Properties predicted by machine learning for possibly hypothetical materials (not calculations)

compound	symmetry	system	method	remark	result
Ba2GaNbO6	#225	N incorporated on the O sublattice (N_O), in the growth that favours it most	ML-r2SCAN with HSE06 band edges	further charges may be stable	defect formation enthalpy with the Fermi energy at midgap 1.91 eV
TiSb2 on AlGaN2(10-10)	-	-	ML-r2SCAN with HSE06 band edges	this method failed a lab check	Schottky barrier Φ_n 1.24 eV